crystal; space group; functional; result
RuP3O9; Cc; ML-r2SCAN+U, with HSE06's ε∞; static dielectric constant 5.43
Y2Fe2AsP3; C2; ML-r2SCAN meta-GGA; mean lattice thermal conductivity with one isotope of each element at 300 K by the Boltzmann equation in r2SCAN 3.7 W/(m K)